Estimated by a model fitted to DFT

rhombohedral Bi (0001) grown on tetragonal Pr2O2Te (101) by ML-estimated r2SCAN+rVV10 (remark: this method failed a lab check: work of separation) => work of interfacial separation 0.4 J/m2